Surrogate-model predictions

We ran ML-estimated HSE06 on Ba at a site normally held by Mo as a nearest neighbour of substitutional N on the S site in 2H-MoS2 and found that its binding energy (positive if they attract) (Ba_Mo(0) + N_S(0) → Ba_Mo–N_S(0)) is 1.03 eV.
When C on O's site next to Na on In's site in bixbyite In2O3 is calculated with ML-predicted HSE06, the equilibrium binding energy at the conduction band's bottom is 3.09 eV.